PbTlNaCl4 [Pnma, no. 62]
functional: ML-DFT-PBEsol
formation energy per atom: -1.37 eV per atom

TiMnCaC3 [Cc, no. 9]
functional: ML-DFT-r2SCAN
formation energy per atom: -0.28 eV per atom

amorphous Si66Al23Ni11 oxynitride with 5% N
functional: ML-r²SCAN with HSE06's shift
remark: a learned potential made the glass; this method failed a lab check
predicted Eg (Tauc): 5.34 eV

Pn-3m Cu2O(110) on P63/mmc Ti3Al(10-10)
functional: ML-r²SCAN+rVV10
remark: this method failed a lab check
interfacial work of separation: 4.59 J/m2

MoV2Ge2 [P4/mbm, no. 127]
functional: ML-DFT-r2SCAN
predicted bandgap energy: 0.00 eV

SnOI2 [Immm, no. 71]
functional: ML-r²SCAN+rVV10
conduction-band effective mass: 0.28 mₑ

SrHPb2IF6 [P1, no. 1]
functional: ML-DFT-r2SCAN
hole mass: 1.86 mₑ

Ir4BiThLa(110) surface [F-43m, no. 216]
functional: an ML model of the study of adsorption in HSE06 (starting from r²SCAN's structures)
energy of adsorption of CO from the Heyd–Scuseria–Ernzerhof (HSE06) functional: -2.43 eV